# Neural-network predictions for known or invented materials (not calculations)

bilayer of SrZrCl6 by ML-r2SCAN+rVV10 (remark: this method failed a lab check) -> work of separation 0.220 J/m²
bilayer of Bi2Te2S by ML-r2SCAN+rVV10 (remark: this method failed a lab check) -> work of separation 0.289 J/m²
bilayer of Ti2AsCl2 by ML-r2SCAN+rVV10 (remark: this method failed a lab check) -> work of separation 0.263 J/m²
bilayer of MnSnF4 by ML-r2SCAN+rVV10 (remark: this method failed a lab check) -> work of separation 0.363 J/m²
bilayer of ZnP2O4 by ML-r2SCAN+rVV10 (remark: this method failed a lab check) -> work of separation 0.321 J/m²
bilayer AcTe2Se by ML-r2SCAN+rVV10 (remark: this method failed a lab check) -> work of separation 0.361 J/m²
bilayer of IrS2 by ML-r2SCAN+rVV10 (remark: this method failed a lab check) -> work of separation 0.558 J/m²
bilayer of Rb2Ti(OH)6 by ML-r2SCAN+rVV10 (remark: this method failed a lab check) -> work of separation 0.448 J/m²